Machine-learning estimates, not calculations

Cmce Ga(100)/P-3m1 TiS2(0001) stack
functional: ML-r²SCAN+rVV10
remark: this method failed a lab check: work of separation
work of separation: 0.71 J/m²

I4/mcm TlInTe2(100)/P63mc CdSe(10-10) stack
functional: ML-r²SCAN+rVV10
work of separation: 0.28 J/m²

Pm-3m TiRe(110)/P63/mcm Ti5Si3(10-10) stack
functional: ML-r²SCAN+rVV10
work of separation: 5.39 J/m²

I4/mcm Hf2Si(001)/Fm-3m ScN(100) stack
functional: ML-r²SCAN+rVV10
remark: this method failed a lab check: work of separation
work of separation: 2.63 J/m²

P63/mmc Ti3Al(0001)/Im-3m Na(111) stack
functional: ML-r²SCAN+rVV10
work of separation: 1.26 J/m²

Hf(0001)/Al-terminated AlB2(0001) (aluminium diboride type)
functional: ML-r²SCAN+rVV10
remark: this method has passed no lab check, and failed one on pairs that react
work of separation: 3.78 J/m²

Re(0001)/B-terminated ReB2(0001) (rhenium diboride type)
functional: ML-r²SCAN+rVV10
remark: this method has passed no lab check, and failed one on pairs that react
work of separation: 4.93 J/m²

Im-3m Cr(111)/R-3m Bi2Se3(0001) stack
functional: ML-r²SCAN+rVV10
remark: this method failed a lab check: work of separation
work of separation: 2.26 J/m²